Please note that all values here are machine-learned estimates of the indicated method's results, not actual calculations or measurements. Some random noise has been added.

Property: solute segregation energy (energy with the dopant at its preferred interface site less that with it in the semiconductor); system: the PtGe2/Si(001) interface with one Cr atom in an interstitial position (remark: an idealized interface); ML-predicted r2SCAN value: -0.9 eV.
The table lists the ML-predicted HSE06 neutral-pair binding energy (positive when the pair is more stable than its separate neutral parts) for the nearest-neighbour pair of a single Mg atom replacing Si and one B atom in an interstitial position in SiGe as about 1.8 eV.
In ML-predicted r2SCAN, the work of separation (relaxed, with the impurity staying on whichever surface gives the lower energy) associated with a film of Pd(001) on baddeleyite-type HfO2(111) with F at an areal density of 11.3 nm^-2 at the interface (remark: not checked against measurements) is 1.0 J/m2.
Evaluating the work of separation for TiN(001) deposited over 9.8 Cr atoms per square nanometre on TaN-ended Ta2N(11-21) (ε-Fe2N structure) (remark: not checked against measurements) with ML-predicted r2SCAN gives about 3.20 J/m².
Method: ML-predicted HSE06; property: binding energy (separated minus paired, all defects neutral); structure: In substituting for Si next to interstitial Li in SiGe, ordered as zinc blende (the real alloy is random); value: 1.4 eV.
[ML-predicted r2SCAN] The segregation energy (minimum dopant energy over interface sites minus its energy within the semiconductor) for the Nb3Rh (relaxed from COD 1538197)/Si(001) interface with the N_Si substitutional defect (remark: an idealized interface) is about -2.62 eV.
The work of separation after relaxation obtained with ML-predicted r2SCAN for Au(111)/AlF3(01-12) (rhombohedral trifluoride structure) with 8.3 atoms of C per square nanometre between film and substrate (remark: not checked against measurements) is 0.1 J/m².
Modelling an extra Ta atom between lattice sites directly beside Al on a host lattice site in germanium with ML-predicted HSE06, one finds that the binding energy (separated minus paired, all defects neutral) is 1.4 eV.
With ML-predicted r2SCAN, the relaxed adhesion energy (work per area to split the interface, minimized over which surface keeps the impurity) for Sn(100)/Fe2P-type Pd2Si(10-11) with 0.93 ML of S between film and substrate (remark: not checked against measurements) is 1.14 J/m2.
